PbSe(110)/AlInAs2(100) [zincblende (110)] interface by ML-r2SCAN+rVV10 with HSE06 band edges -> barrier height for holes going from PbSe to AlInAs2 -0.05 eV
Sc4Ag4Se7S in Cmme, (110) surface, from the bulk band edges by ML-r²SCAN -> E_vac − E_VBM 5.33 eV
SrHfN2 in I41/amd, (100) surface, from the bulk band edges by ML-HSE -> E_vac − E_VBM 3.19 eV
Li3In8Zr3S16 in P63/mmc by ML-r²SCAN -> predicted band gap Eg 0.00 eV
Li5SbO5 in C2/m, iron at the antimony position by ML-r2SCAN with HSE06 band edges (remark: further charges may be stable) -> transition level ε(+/0) measured from the VBM 0.87 eV
Ta6Ga2Te5Pt3S15 in Cmcm by ML-HSE -> predicted band gap Eg 0.04 eV
MgCd2Te3 in Cc, Li on Mg's site, in the growth that favours it most by ML-r2SCAN+rVV10 with HSE06 band edges (remark: further charges may be stable) -> formation energy with the Fermi level at midgap 0.20 eV
Be5Au/GaN(10-10) by ML-r2SCAN with HSE06 band edges (remark: this method failed a lab check) -> ΦBn 0.74 eV
Pb7Mn2Si6O21 in P-1, (01-1) surface by ML-r²SCAN -> E_surf 0.53 J/m²
IrY gate electrode on a-ZrO2 by ML-r²SCAN (remark: a learned potential made the glass) -> work of separation W_sep without relaxation 3.56 J/m²
MoO3Cl in P1, (111) surface by an ML model of the study of adsorption in HSE06 (starting from r2SCAN's structures) -> HSE06 adsorption energy of CO -0.23 eV
Ru(10-11)–1L-GeSe interface by ML-r2SCAN+rVV10 -> ideal work of separation (unrelaxed) 3.70 J/m²